Surrogate-model predictions for materials that may not exist (not calculations)

When the K0.5Na0.5Ta0.75Nb0.25O3/NaTaO3 heterojunction, strained to LaScO3 (001) is calculated with an ML model of a dielectric-dependent hybrid + spin-orbit coupling (remark: this method failed a lab check), the conduction band offset E_c(NaTaO3) − E_c(K0.5Na0.5Ta0.75Nb0.25O3) is 0.41 eV. We ran an ML model of a dielectric-dependent hybrid + spin-orbit coupling on the SrSnO3/KSb0.75Nb0.25O3 heterojunction, strained to SrTiO3 (001) (remark: this method failed a lab check) and found that its conduction band offset E_c(KNb0.25Sb0.75O3) − E_c(SrSnO3) is -1.18 eV. When the KTaO3/PbHfO3 heterojunction, strained to LaGaO3 (001) is calculated with an ML model of a dielectric-dependent hybrid + spin-orbit coupling (remark: this method failed a lab check), the conduction band offset E_c(PbHfO3) − E_c(KTaO3) is 0.36 eV. When the β-Al1.25In0.5Ga0.25O3/β-Al0.25In0.25Ga1.5O3 heterojunction, strained to β-Al1.5In0.5O3 (010) is calculated with an ML model of a dielectric-dependent hybrid + spin-orbit coupling (remark: this method failed a lab check), the conduction band offset E_c(β-Al0.25In0.25Ga1.5O3) − E_c(β-Al1.25In0.5Ga0.25O3) is -0.40 eV. We ran an ML model of a dielectric-dependent hybrid + spin-orbit coupling on the β-In0.25Al0.75GaO3/β-AlGaO3 heterojunction, strained to β-Al1.25In0.5Ga0.25O3 (−201) (remark: this method failed a lab check) and found that its conduction band offset E_c(β-AlGaO3) − E_c(β-Al0.75In0.25GaO3) is 0.26 eV. We ran an ML model of a dielectric-dependent hybrid + spin-orbit coupling on the β-In0.5Al1.5O3/β-In0.25Al0.75GaO3 heterojunction, strained to β-AlIn0.25Ga0.75O3 (001) (remark: this method failed a lab check) and found that its conduction band offset E_c(β-Al0.75In0.25GaO3) − E_c(β-Al1.5In0.5O3) is -0.35 eV. When the La0.5Y0.5Al0.5In0.5O3/PbGe0.5Ti0.5O3 heterojunction, strained to KNbO3 (001) is calculated with an ML model of a dielectric-dependent hybrid + spin-orbit coupling (remark: this method failed a lab check), the conduction band offset E_c(PbTi0.5Ge0.5O3) − E_c(La0.5Y0.5Al0.5In0.5O3) is -1.87 eV. We ran an ML model of a dielectric-dependent hybrid + spin-orbit coupling on the β-In0.5Al0.5GaO3/β-Al0.5In0.25Ga1.25O3 heterojunction, strained to β-Al0.75Ga1.25O3 (010) (remark: this method failed a lab check) and found that its conduction band offset E_c(β-Al0.5In0.25Ga1.25O3) − E_c(β-Al0.5In0.5GaO3) is 0.39 eV. When the β-In0.25Al0.75GaO3/β-Al0.75In0.5Ga0.75O3 heterojunction, strained to β-Al1.25Ga0.75O3 (001) is calculated with an ML model of a dielectric-dependent hybrid + spin-orbit coupling (remark: this method failed a lab check), the conduction band offset E_c(β-Al0.75In0.5Ga0.75O3) − E_c(β-Al0.75In0.25GaO3) is -0.48 eV. When the BiSc0.25Al0.75O3/Y0.5La0.5ScO3 heterojunction, strained to KNbO3 (001) is calculated with an ML model of a dielectric-dependent hybrid + spin-orbit coupling (remark: this method failed a lab check), the conduction band offset E_c(La0.5Y0.5ScO3) − E_c(BiAl0.75Sc0.25O3) is 2.51 eV. We ran an ML model of a dielectric-dependent hybrid + spin-orbit coupling on the Ca0.5Ba0.5GeO3/CaHfO3 heterojunction, strained to GdScO3 (001) (remark: this method failed a lab check) and found that its conduction band offset E_c(CaHfO3) − E_c(Ba0.5Ca0.5GeO3) is 3.95 eV. We ran an ML model of a dielectric-dependent hybrid + spin-orbit coupling on the NaSbO3/CaSnO3 heterojunction, strained to Ca0.5Pb0.5Sn0.5Ti0.5O3 (001) (remark: this method failed a lab check) and found that its conduction band offset E_c(CaSnO3) − E_c(NaSbO3) is 1.73 eV.